| crystal | theory | remark | result |
|---|---|---|---|
| In<sub>0.25</sub>Al<sub>0.75</sub>As<sub>0.1875</sub>P<sub>0.8125</sub>/Al<sub>0.8125</sub>Ga<sub>0.1875</sub>As<sub>0.6875</sub>Sb<sub>0.3125</sub> heterostructure, strained to AlAs<sub>0.75</sub>P<sub>0.25</sub> (001) | ML-HSE06 + SOC | this method failed a lab check | CBM of Al<sub>0.8125</sub>Ga<sub>0.1875</sub>As<sub>0.6875</sub>Sb<sub>0.3125</sub> relative to In<sub>0.25</sub>Al<sub>0.75</sub>As<sub>0.1875</sub>P<sub>0.8125</sub> 0.09 eV |
| Zn0.375Cd0.625S0.0625Se0.9375/Hg0.25Cd0.75S0.125Se0.875 on GaSb(001) | ML-HSE06 + SOC | this method failed a lab check | CBM of Hg<sub>0.25</sub>Cd<sub>0.75</sub>S<sub>0.125</sub>Se<sub>0.875</sub> relative to Zn<sub>0.375</sub>Cd<sub>0.625</sub>S<sub>0.0625</sub>Se<sub>0.9375</sub> -0.49 eV |
| InP/In<sub>0.5</sub>Ga<sub>0.5</sub>As<sub>0.25</sub>P<sub>0.75</sub> heterostructure, strained to In<sub>0.5625</sub>Al<sub>0.4375</sub>P (001) | ML-HSE06 + SOC | this method failed a lab check | CBM of In<sub>0.5</sub>Ga<sub>0.5</sub>As<sub>0.25</sub>P<sub>0.75</sub> relative to InP 0.17 eV |
| AlAsSb (Sb fraction 0.3125)/In<sub>0.25</sub>Al<sub>0.1875</sub>Ga<sub>0.5625</sub>As<sub>0.5</sub>Sb<sub>0.5</sub> heterostructure, strained to InP (001) | ML-HSE06 + SOC | this method failed a lab check | CBM of In<sub>0.25</sub>Al<sub>0.1875</sub>Ga<sub>0.5625</sub>As<sub>0.5</sub>Sb<sub>0.5</sub> relative to AlAs<sub>0.6875</sub>Sb<sub>0.3125</sub> -0.17 eV |
| SiSn (Sn fraction 0.125)/ZnSTe (Te fraction 0.6875) heterostructure, strained to GaSb (001) | ML-HSE06 + SOC | this method failed a lab check | CBM of ZnS<sub>0.3125</sub>Te<sub>0.6875</sub> relative to Si<sub>0.875</sub>Sn<sub>0.125</sub> 0.85 eV |
| ZnTe/Zn<sub>0.125</sub>Cd<sub>0.6875</sub>Mg<sub>0.1875</sub>Se heterostructure, strained to InP (110) | ML-HSE06 + SOC | this method failed a lab check | CBM of Zn<sub>0.125</sub>Cd<sub>0.6875</sub>Mg<sub>0.1875</sub>Se relative to ZnTe -1.24 eV |
| In0.3125Ga0.6875As0.4375P0.5625/In0.5625Ga0.4375As0.625P0.375 on MgS(110) | ML-HSE06 + SOC | this method failed a lab check | CBM of In<sub>0.5625</sub>Ga<sub>0.4375</sub>As<sub>0.625</sub>P<sub>0.375</sub> relative to In<sub>0.3125</sub>Ga<sub>0.6875</sub>As<sub>0.4375</sub>P<sub>0.5625</sub> -0.19 eV |
| InGaSb (In fraction 0.4375)/MgTe heterostructure, strained to GaSb (001) | ML-HSE06 + SOC | this method failed a lab check | CBM of MgTe relative to In<sub>0.4375</sub>Ga<sub>0.5625</sub>Sb 0.98 eV |
| InAlAs (In fraction 0.4375)/In<sub>0.0625</sub>Al<sub>0.9375</sub>As<sub>0.5</sub>Sb<sub>0.5</sub> heterostructure, strained to InP (001) | ML-HSE06 + SOC | this method failed a lab check | CBM of In<sub>0.0625</sub>Al<sub>0.9375</sub>As<sub>0.5</sub>Sb<sub>0.5</sub> relative to In<sub>0.4375</sub>Al<sub>0.5625</sub>As 0.34 eV |
| InAsP (P fraction 0.4375)/InAsP (P fraction 0.875) heterostructure, strained to In<sub>0.41</sub>Al<sub>0.59</sub>As (110) | ML-HSE06 + SOC | this method failed a lab check | CBM of InAs<sub>0.125</sub>P<sub>0.875</sub> relative to InAs<sub>0.5625</sub>P<sub>0.4375</sub> 0.17 eV |
| AlPSb (Sb fraction 0.5625)/HgZnS (Hg fraction 0.375) heterostructure, strained to Si<sub>0.5</sub>Ge<sub>0.5</sub> (110) | ML-HSE06 + SOC | this method failed a lab check | CBM of Hg<sub>0.375</sub>Zn<sub>0.625</sub>S relative to AlP<sub>0.4375</sub>Sb<sub>0.5625</sub> -0.30 eV |
| Si0.5625Ge0.4375/Si0.84375Ge0.15625 on Si0.5Ge0.5(110) | ML-HSE06 + SOC | this method failed a lab check | CBM of Si<sub>0.84375</sub>Ge<sub>0.15625</sub> relative to Si<sub>0.5625</sub>Ge<sub>0.4375</sub> -0.18 eV |
| In<sub>0.25</sub>Al<sub>0.125</sub>Ga<sub>0.625</sub>N/AlGaN (Al fraction 0.875) heterostructure, strained to AlN (0001) | ML-HSE06 + SOC | this method failed a lab check | CBM of Al<sub>0.875</sub>Ga<sub>0.125</sub>N relative to In<sub>0.25</sub>Al<sub>0.125</sub>Ga<sub>0.625</sub>N 1.72 eV |
| Zn<sub>0.0625</sub>Mg<sub>0.9375</sub>S<sub>0.4375</sub>Te<sub>0.5625</sub>/ZnTe heterostructure, strained to GaSb (001) | ML-HSE06 + SOC | this method failed a lab check | CBM of ZnTe relative to Zn<sub>0.0625</sub>Mg<sub>0.9375</sub>S<sub>0.4375</sub>Te<sub>0.5625</sub> 0.07 eV |
| In<sub>0.8125</sub>Al<sub>0.125</sub>Ga<sub>0.0625</sub>As/AlAsSb (Sb fraction 0.375) heterostructure, strained to In<sub>0.625</sub>Al<sub>0.375</sub>As (001) | ML-HSE06 + SOC | this method failed a lab check | CBM of AlAs<sub>0.625</sub>Sb<sub>0.375</sub> relative to In<sub>0.8125</sub>Al<sub>0.125</sub>Ga<sub>0.0625</sub>As 0.82 eV |
| AlAs/InAlP (In fraction 0.125) heterostructure, strained to GaAs (001) | ML-HSE06 + SOC | this method failed a lab check | CBM of In<sub>0.125</sub>Al<sub>0.875</sub>P relative to AlAs -0.32 eV |
| InP/Zn<sub>0.125</sub>Mg<sub>0.875</sub>S<sub>0.0625</sub>Se<sub>0.9375</sub> heterostructure, strained to InP (001) | ML-HSE06 + SOC | this method failed a lab check | CBM of Zn<sub>0.125</sub>Mg<sub>0.875</sub>S<sub>0.0625</sub>Se<sub>0.9375</sub> relative to InP 0.71 eV |
| In0.5625Al0.4375As/AlAs0.6875Sb0.3125 on InP(001) | ML-HSE06 + SOC | this method failed a lab check | CBM of AlAs<sub>0.6875</sub>Sb<sub>0.3125</sub> relative to In<sub>0.5625</sub>Al<sub>0.4375</sub>As 0.34 eV |
| In<sub>0.5</sub>Al<sub>0.5</sub>As<sub>0.8125</sub>Sb<sub>0.1875</sub>/MgSeTe (Te fraction 0.25) heterostructure, strained to InP (001) | ML-HSE06 + SOC | this method failed a lab check | CBM of MgSe<sub>0.75</sub>Te<sub>0.25</sub> relative to In<sub>0.5</sub>Al<sub>0.5</sub>As<sub>0.8125</sub>Sb<sub>0.1875</sub> 0.46 eV |
| AlAsSb (Sb fraction 0.375)/InAlAs (In fraction 0.375) heterostructure, strained to AlAs<sub>0.4375</sub>Sb<sub>0.5625</sub> (001) | ML-HSE06 + SOC | this method failed a lab check | CBM of In<sub>0.375</sub>Al<sub>0.625</sub>As relative to AlAs<sub>0.625</sub>Sb<sub>0.375</sub> -0.16 eV |
| InAsP (P fraction 0.375)/GaAs heterostructure, strained to GaAs (001) | ML-HSE06 + SOC | this method failed a lab check | CBM of GaAs relative to InAs<sub>0.625</sub>P<sub>0.375</sub> 0.42 eV |
| GaAsSb (Sb fraction 0.4375)/In<sub>0.1875</sub>Ga<sub>0.8125</sub>As<sub>0.125</sub>Sb<sub>0.875</sub> heterostructure, strained to InP (001) | ML-HSE06 + SOC | this method failed a lab check | CBM of In<sub>0.1875</sub>Ga<sub>0.8125</sub>As<sub>0.125</sub>Sb<sub>0.875</sub> relative to GaAs<sub>0.5625</sub>Sb<sub>0.4375</sub> 0.23 eV |
| InAlAs (In fraction 0.3125)/ZnS<sub>0.25</sub>Se<sub>0.0625</sub>Te<sub>0.6875</sub> heterostructure, strained to GaAs (110) | ML-HSE06 + SOC | this method failed a lab check | CBM of ZnS<sub>0.25</sub>Se<sub>0.0625</sub>Te<sub>0.6875</sub> relative to In<sub>0.3125</sub>Al<sub>0.6875</sub>As 0.23 eV |
| In<sub>0.1875</sub>Al<sub>0.8125</sub>As<sub>0.1875</sub>Sb<sub>0.8125</sub>/In<sub>0.25</sub>Al<sub>0.625</sub>Ga<sub>0.125</sub>As<sub>0.3125</sub>Sb<sub>0.6875</sub> heterostructure, strained to GaSb (001) | ML-HSE06 + SOC | this method failed a lab check | CBM of In<sub>0.25</sub>Al<sub>0.625</sub>Ga<sub>0.125</sub>As<sub>0.3125</sub>Sb<sub>0.6875</sub> relative to In<sub>0.1875</sub>Al<sub>0.8125</sub>As<sub>0.1875</sub>Sb<sub>0.8125</sub> -0.22 eV |